Formula	Functional	Remark	Result
cubic strontium selenide (100) grown on tetragonal hafnium oxide (001)	ML-r2SCAN+rVV10 with HSE06 band edges	-	valence band offset of SrSe with respect to HfO2 3.41 eV
Fm-3m TmN(100) on Immm Li2PdO2(001)	ML-r2SCAN+rVV10 with HSE06 band edges	4f levels left out	valence band offset of TmN with respect to Li2PdO2 1.74 eV
cubic aluminum phosphide (110) grown on rhombohedral scandium borate (10-11)	ML-r2SCAN+rVV10 with HSE06 band edges	-	valence band offset of AlP with respect to ScBO3 3.20 eV
F-43m BeSe(110) on Pm-3m Na3OCl(100)	ML-r2SCAN+rVV10 with HSE06 band edges	-	valence band offset of BeSe with respect to Na3OCl 0.60 eV